Estimates, from a fitted model

Table. ML-estimated bulk modulus [GPa].
Ce10S19: 80
K2Ni4Os: 51
Ni3Te3H6Os2O19: 54
AgIrS2: 90
PrBiO3 [R-3c]: 80
Sr2NiCu2(BiO4)2: 74
Sr2CdGa2Ge7S20: 36
K3AlI6: 11
TaB1.72Te0.28: 170
GeSi3Te4: 30
Fe3Cu2: 130
In2Ta5.92V0.08Se6: 60
Lu2V3NdO12: 130
CoH: 200
CdKO2 [C2/m]: 68
Ba(HS)2: 21
C0.05Ge0.95O2: 67
AsAuO4: 24
Si0.99Ge0.01: 90
CeSi3: 90
Rb2MgS2: 25
Dy0.25La0.75: 31
Os0.98Ru0.02: 410
CaBeF4: 63